Machine-learning estimates for possibly hypothetical materials:

ML-r2SCAN meta-GGA run on strontium iron gallium carbide (Sr₂Fe₂Ga₂C) (C2/m, monoclinic) finished: E_coh = 3.92 eV per atom